Estimated by a model fitted to DFT

Calculations on Im-3m Li(100) on R-3c AlF3(10-14) with estimated r2SCAN+rVV10 (remark: this method failed a lab check: work of separation) yield a separation work of 1.2 J m⁻².
With estimated r2SCAN+rVV10, we obtain for P-62m TaN(10-11) on Immm Rb2PtS2(001) (remark: this method failed a lab check: work of separation) a separation work of 0.5 J m⁻².
With estimated r2SCAN+rVV10, we obtain for delafossite PtCoO2(0001) on hexagonal SrP(10-10) (remark: this method failed a lab check: work of separation) a separation work of 3.7 J m⁻².
With estimated r2SCAN+rVV10, we obtain for gallium nitride (11−20) with a hafnium(0001) overlayer (remark: this method failed its lab check) an ideal work of separation (W_sep) of 3.3 J m⁻².
Calculations on V(110) on RuSi(110) (caesium chloride structure) with estimated r2SCAN+rVV10 (remark: this method has passed no lab check, and failed one on pairs that react) yield an ideal work of separation (W_sep) of 4.6 J m⁻².
Calculations on fcc gold(100) on cubic silver phosphate (110) with estimated r2SCAN+rVV10 (remark: this method failed a lab check: work of separation) yield a separation work of 1.5 J m⁻².
Calculations on hexagonal niobium diboride (10-11) on hexagonal YCu5(10-10) with estimated r2SCAN+rVV10 yield a separation work of 2.8 J m⁻².
Calculations on Fm-3m Rh2P(110) on Pm-3m BaMoO3(100) with estimated r2SCAN+rVV10 yield a separation work of 2 J m⁻².
With estimated r2SCAN+rVV10, we obtain for hexagonal beryllium oxide (10-10) on orthorhombic magnesium germanium nitride (120) a separation work of 1.3 J m⁻².
Calculations on tetragonal niobium phosphide (001) on cubic Mo3Ge(100) with estimated r2SCAN+rVV10 yield a separation work of 4.9 J m⁻².
With estimated r2SCAN+rVV10, we obtain for F-43m InSb(100) on Pm-3m Na3OCl(100) a separation work of 1.1 J m⁻².
Calculations on P63/mmc Ti2AlN(0001) on Pna21 LiB3O5(100) with estimated r2SCAN+rVV10 (remark: this method failed a lab check: work of separation) yield a separation work of 1.6 J m⁻².